Estimated by a model fitted to DFT

{"compound": "Ti (0001) deposited on Ta-terminated Ta2N (0001)", "method": "ML-r2SCAN+rVV10", "remark": "this method has passed no lab check, and failed one on pairs that react", "ideal work of separation [J/m^2]": 5.13}
{"compound": "Pm-3m YPd3(111) on R-3c CaCO3(0001)", "method": "ML-r2SCAN+rVV10", "remark": "this method failed a lab check: work of separation", "ideal work of separation [J/m^2]": 0.82}
{"compound": "Sc (0001) deposited on AlPO4 (10−12)", "method": "ML-r2SCAN+rVV10", "remark": "this method failed a lab check: a work of adhesion's change between two substrates", "ideal work of separation [J/m^2]": 2.09}
{"compound": "P63/mcm Y5Si3(0001) on Fm-3m BaF2(111)", "method": "ML-r2SCAN+rVV10", "remark": "this method failed a lab check: work of separation", "ideal work of separation [J/m^2]": 0.86}
{"compound": "film of LuRh2 (110) [Fd-3m] on HgCdTe2 (100) [P-4m2] [zincblende (110)]", "method": "ML-r2SCAN+rVV10", "remark": "this method failed a lab check: work of separation", "ideal work of separation [J/m^2]": 2.11}
{"compound": "film of Nb4O5 (201) [P42/nmc] on Cs2TeBr6 (111) [Fm-3m]", "method": "ML-r2SCAN+rVV10", "remark": "this method failed a lab check: work of separation", "ideal work of separation [J/m^2]": 0.87}
{"compound": "film of RuB2 (001) [Pmmn] on XeF2 (101) [I4/mmm]", "method": "ML-r2SCAN+rVV10", "remark": "this method failed a lab check: work of separation", "ideal work of separation [J/m^2]": 2.55}
{"compound": "C2/m CuNbO3(110) on R-3m TlSbTe2(10-14)", "method": "ML-r2SCAN+rVV10", "ideal work of separation [J/m^2]": 0.58}
{"compound": "film of V3Ge (100) [Pm-3n] on ZrGeO4 (001) [I41/a]", "method": "ML-r2SCAN+rVV10", "remark": "this method failed a lab check: work of separation", "ideal work of separation [J/m^2]": 2.55}
{"compound": "P4/mmm NbIr(110) on Pm-3m TmAu(100)", "method": "ML-r2SCAN+rVV10", "ideal work of separation [J/m^2]": 3.61}
{"compound": "film of NbSi2 (0001) [P6222] on Co2B (211) [I4/mcm]", "method": "ML-r2SCAN+rVV10", "ideal work of separation [J/m^2]": 4.1}
{"compound": "film of ZrO2 (111) [Fm-3m] on C (100) [Fd-3m]", "method": "ML-r2SCAN+rVV10", "ideal work of separation [J/m^2]": 2.41}
{"compound": "film of IrO2 (100) [P42/mnm] on Pt2B (0001) [P63/mmc]", "method": "ML-r2SCAN+rVV10", "ideal work of separation [J/m^2]": 2.42}
{"compound": "film of CaSnO3 (010) [Pnma] on LiF (100) [Fm-3m]", "method": "ML-r2SCAN+rVV10", "ideal work of separation [J/m^2]": 1.06}
{"compound": "film of CaAgAs (10-10) [P-62m] on Mg2Sn (111) [Fm-3m]", "method": "ML-r2SCAN+rVV10", "ideal work of separation [J/m^2]": 1.28}
{"compound": "film of TmTl (100) [Pm-3m] on TiRe (100) [Pm-3m]", "method": "ML-r2SCAN+rVV10", "ideal work of separation [J/m^2]": 3.69}
{"compound": "film of PdSi (101) [Pnma] on K2PdCl4 (100) [P4/mmm]", "method": "ML-r2SCAN+rVV10", "remark": "this method failed a lab check: work of separation", "ideal work of separation [J/m^2]": 0.4}
{"compound": "film of BaPd (010) [Cmcm] on Sr (10-10) [P63/mmc]", "method": "ML-r2SCAN+rVV10", "ideal work of separation [J/m^2]": 0.67}
{"compound": "film of Hf3Al3C5 (0001) [P63/mmc] on Ti5Te4 (110) [I4/m]", "method": "ML-r2SCAN+rVV10", "ideal work of separation [J/m^2]": 1.26}
{"compound": "In(101) on Ga-ended Ti2GaC(0001) (211 MAX structure)", "method": "ML-r2SCAN+rVV10", "remark": "this method has passed no lab check, and failed one on pairs that react", "ideal work of separation [J/m^2]": 1.49}
{"compound": "P63/mmc Zr(10-10) on R-3 CaSnO3(01-12)", "method": "ML-r2SCAN+rVV10", "remark": "this method failed a lab check: work of separation", "ideal work of separation [J/m^2]": 3.4}
{"compound": "film of TiIr3 (100) [Pm-3m] on Ti2InN (0001) [P63/mmc]", "method": "ML-r2SCAN+rVV10", "ideal work of separation [J/m^2]": 6.65}
{"compound": "film of Nb6C5 (110) [C2/m] on Ta3N5 (001) [Cmcm]", "method": "ML-r2SCAN+rVV10", "remark": "this method failed a lab check: work of separation", "ideal work of separation [J/m^2]": 3.63}
{"compound": "film of Ca2GeO4 (010) [Pnma] on CuAlS2 (101) [I-42d]", "method": "ML-r2SCAN+rVV10", "ideal work of separation [J/m^2]": 1.71}
{"compound": "film of PdGa (111) [P213] on TiS2 (0001) [P-3m1]", "method": "ML-r2SCAN+rVV10", "remark": "this method failed a lab check: work of separation", "ideal work of separation [J/m^2]": 1.22}
{"compound": "film of W (110) [Im-3m] on Dy (0001) [P63/mmc]", "method": "ML-r2SCAN+rVV10", "ideal work of separation [J/m^2]": 3.67}
{"compound": "film of Cd (10-11) [P63/mmc] on ZnTe (110) [F-43m]", "method": "ML-r2SCAN+rVV10", "remark": "this method failed a lab check: work of separation", "ideal work of separation [J/m^2]": 0.7}
{"compound": "Os (0001) deposited on TaN-terminated ε-TaN-structured TaN (11−21)", "method": "ML-r2SCAN+rVV10", "remark": "this method has passed no lab check, and failed one on pairs that react", "ideal work of separation [J/m^2]": 3.65}
{"compound": "film of Ru (10-11) [P63/mmc] on ZrTe (10-10) [P-6m2]", "method": "ML-r2SCAN+rVV10", "ideal work of separation [J/m^2]": 2.06}
{"compound": "film of Co2Si (001) [Pnma] on LaPt2 (111) [Fd-3m]", "method": "ML-r2SCAN+rVV10", "ideal work of separation [J/m^2]": 3.28}
{"compound": "Pnma Ni3B(010) on P-3m1 Sc2C(0001)", "method": "ML-r2SCAN+rVV10", "ideal work of separation [J/m^2]": 4.08}
{"compound": "film of ZrGe (001) [Pnma] on PtGe (001) [Pnma]", "method": "ML-r2SCAN+rVV10", "ideal work of separation [J/m^2]": 2.07}